Neural-network predictions for real and hypothetical materials.

[ML-r2SCAN meta-GGA] RhV3O9 [C2/c, monoclinic]: mean atomic volume = 15.2 Å³ per atom